Approximate values from a learned model for real and hypothetical materials

With ML-r2SCAN meta-GGA, we obtain for the scandium–aluminum anti-site defect pair in ScAl₃O₆ (space group Ia3̄) (charge: 0) a ΔE for site exchange of a nearby atom pair of 0.26 eV.